Estimates, from a fitted model

Columns: ML-estimated band gap energy [electron volts]; ML-estimated heat of formation [eV atom⁻¹]; ML-estimated static dielectric constant ε(0); ML-estimated rigidity modulus [GPa]; ML-estimated Debye characteristic temperature [K]
Cu2GeSe1.86S1.14 = 1.19 -0.33 13.8 27 270
In5.84Bi20.16S38 = 1.13 -0.40 64 20 200
SmRb3O4 (#69) = 3.13 -2.05 9.8 17 230
Li5AlTe4 = 2.90 -1.04 8.9 13 210
Sr1.99Mg1.01P2 = 1.89 -1.18 13.6 29 320
ZnCsP = 1.61 -0.54 11.8 24 240
Sn2H7N5 = 3.11 -0.06 7.7 22 360
La3InCuSe6.9S0.1 = 1.83 -1.65 15.7 26 220
WSn2O6 = 2.28 -1.91 40.3 46 340
PbTe0.45Se0.245Rh0.105S0.2 = 0.35 -0.41 164 21 160
Sr3Si0.29Ge0.71O = 0.77 -1.55 24.8 33 300
CdAsTe3 = 0.96 -0.18 34.8 15 170
GdTlS2 (#166) = 2.19 -1.66 22.9 25 210
LuRbTe2O8 = 2.93 -1.92 10.9 37 310
Sr11Se0.8O9.2 = 4.41 -2.94 13.1 48 380
PbIn2FeSe5 = 1.09 -0.54 21.1 17 180
In1.56Ga0.44CuS3.5 = 1.59 -0.69 11.9 27 270
LaAsSe4 = 1.55 -0.98 14.1 16 200
IrNa2SeO6 = 1.34 -1.31 8.6 29 330
Nd2La3Cl3O6 = 5.00 -3.61 17.2 44 320
LaSbSe1.8Te0.2O = 0.82 -1.77 54 24 200
Ba2Sr2Al8In2O19 = 5.11 -3.19 11.0 47 440
MoRu0.001Se1.999 = 1.42 -0.80 13.8 33 250
Cs2GeO4 = 4.56 -1.75 7.6 13 190